Compound  Symmetry  Case  Functional  Result
La₆V₅As₉S₁₁  Pm  (101̄) facet  ML-RPBE  DFT-RPBE adsorption energy E_ads of H 0.10 eV
molybdenum(II) oxide  Pm3̄m  (100) facet  ML-RPBE  DFT-RPBE adsorption energy E_ads of C 1.67 eV
Y₂Ti₄Zn₂N₇  R3̄m  (0001) facet  an ML model of the study of adsorption in HSE06 (starting from r2SCAN's structures)  chlorine adsorption energy calculated with the HSE06 hybrid functional -1.31 eV
GdIrP  P2/m  (201) facet  ML-RPBE  DFT-RPBE adsorption energy E_ads of H -0.61 eV
Ti₃Zn₂Si₃  P6₃/mcm  (101̄1) facet  ML-DFT (r2SCAN)  S adsorption energy (r2SCAN) -2.59 eV
ZrTiZnN  Cmcm  (150) facet  ML-DFT (r2SCAN)  F adsorption energy (r2SCAN) -2.46 eV
TiTcB₂  Pnma  (011) facet  ML-DFT (r2SCAN)  F adsorption energy (r2SCAN) -2.30 eV
AgTa₂Se₄  Pmc2₁  (110) facet  ML-BEEF-vdW, on RPBE's structures  ΔE_ads of N* (DFT, BEEF-vdW) -0.53 eV
Co₂MnS₄  P4₁22  (100) facet  ML-RPBE  DFT-RPBE adsorption energy E_ads of H -0.05 eV
Dy₂Hf₃Nb₅Si₃Ge₂  Pnma  (101) facet  an ML model of the study of adsorption in HSE06 (starting from r2SCAN's structures)  hydrogen adsorption energy calculated with the HSE06 hybrid functional -1.39 eV
VRe₂Mg₉  R3m  (0001) facet  ML-DFT (r2SCAN)  F adsorption energy (r2SCAN) -2.30 eV
Al₁₀Ni₃Si₃₀  R3̄m  (0001) facet  an ML model of the study of adsorption in HSE06 (starting from r2SCAN's structures)  hydrogen adsorption energy calculated with the HSE06 hybrid functional -0.50 eV
BaMn₂Te₄  Fd3̄m  (100) facet  ML-RPBE  *OH adsorption energy ΔE from RPBE 0.31 eV
CsInC₄  P6/mmm  (112̄2) facet  ML-RPBE  *CO adsorption energy ΔE from RPBE -0.55 eV
KAs₂Mo₂Si₈N₁₆  Cmcm  (001) facet  ML-DFT (r2SCAN)  *NH₃ adsorption energy ΔE from r2SCAN -0.75 eV
MnAm₂O₆  Pbcn  (021) facet  ML-DFT (r2SCAN)  *OH adsorption energy ΔE from r2SCAN 0.65 eV
Ir2SiO7  P2  (102) surface  ML-RPBE  DFT-RPBE adsorption energy E_ads of O 2.03 eV
Mo₂AlO  R3̄m  (0001) facet  ML-DFT (r2SCAN)  *H₂O adsorption energy ΔE from r2SCAN -0.65 eV
CaAg₂Ge₂  P4/nmm  (110) facet  an ML model of the study of adsorption in HSE06+D4 (starting from r2SCAN's structures)  energy of adsorption of hydrogen from D4-corrected HSE06 -0.28 eV
IrPd₂₁Ga₈Te₆  Cm  (001) facet  an ML model of the study of adsorption in HSE06 (starting from r2SCAN's structures)  hydrogen adsorption energy calculated with the HSE06 hybrid functional -0.26 eV
tantalum heminitride  P4₂/mnm  (110) facet  ML-RPBE  *CO adsorption energy ΔE from RPBE -2.33 eV
MgOsP  F-43m  (111) surface  ML-DFT (r2SCAN)  C adsorption energy (r2SCAN) 2.43 eV
EuFe2Al8  Pbam  (011) surface  ML-DFT (r2SCAN)  H adsorption energy (r2SCAN) -0.70 eV
Pd₃RhPt₂  Cmmm  (131) facet  ML-DFT (r2SCAN)  O adsorption energy (r2SCAN) 0.57 eV